Rough figures, taken from calculations and perturbed at random.

For Bi substituting for Ge or Si at the Si<sub>0.5</sub>Ge<sub>0.5</sub>/Si(111) heterointerface (2D concentration of 1.95×10¹⁴ atoms per cm²) (remark: the alloy is an ordered stand-in), the interfacial segregation energy relative to bulk Si<sub>0.5</sub>Ge<sub>0.5</sub> expected from approximate hybrid DFT (HSE06) is -0.04 eV.
The value we adopt for the approximate DFT (r2SCAN) interfacial segregation energy relative to bulk Al<sub>0.5</sub>Ga<sub>0.5</sub>As of Cu as an interstitial at the interface of Al0.5Ga0.5As on GaAs(001) (0.78×10¹⁴ per cm²) is about 0.00 eV.
Property: interfacial segregation energy relative to bulk Si<sub>0.5</sub>Ge<sub>0.5</sub>; system: Bi substituting for Ge or Si at the Si<sub>0.5</sub>Ge<sub>0.5</sub>/Si(110) heterointerface (2D concentration of 1.19×10¹⁴ atoms per cm²) (remark: the alloy is an ordered stand-in); approximate DFT (r2SCAN) value: about 0.03 eV.
Here the solute segregation energy ΔE<sub>seg</sub> referenced to a bulk-like site in Ge for substitutional Mg on Ge or Si sites at the Si<sub>0.5</sub>Ge<sub>0.5</sub>/Ge(001) interface (2D concentration of 1.55×10¹⁴ atoms per cm²) (remark: the alloy is an ordered stand-in) is given by approximate DFT (r2SCAN) as 0.0 eV.
Applied to H as an interstitial at the interface of Si0.75Ge0.25 on Si(001) (1.69×10¹⁴ per cm²) (remark: the alloy is an ordered stand-in), approximate hybrid DFT (HSE06) gives the interfacial segregation energy relative to bulk Si<sub>0.75</sub>Ge<sub>0.25</sub> as 0.1 eV.
For the interfacial segregation energy relative to bulk Al<sub>0.5</sub>Ga<sub>0.5</sub>As for Fe substituting for Al or Ga at the Al<sub>0.5</sub>Ga<sub>0.5</sub>As/GaAs(001) interface (2D concentration of 1.56×10¹⁴ atoms per cm²), the approximate hybrid DFT (HSE06) value is about -0.1 eV.
If approximate DFT (r2SCAN) is used for S_N at the Al<sub>0.25</sub>Ga<sub>0.75</sub>N/GaN(0001) interface (2D concentration of 2.85×10¹⁴ atoms per cm²), the resulting interfacial segregation energy relative to bulk Al<sub>0.25</sub>Ga<sub>0.75</sub>N is about -0.10 eV.
The interfacial segregation energy relative to bulk In<sub>0.5</sub>Ga<sub>0.5</sub>P that approximate DFT (r2SCAN) assigns to F as an interstitial at the interface of In0.5Al0.5P on In0.5Ga0.5P(001) (1.55×10¹⁴ per cm²) is -0.63 eV.
The approximate hybrid DFT (HSE06) functional places the solute segregation energy ΔE<sub>seg</sub> referenced to a bulk-like site in Si for Mg in place of Ge or Si at the interface of Ge on Si(110) (1.59×10¹⁴ per cm²) at about -1.00 eV.
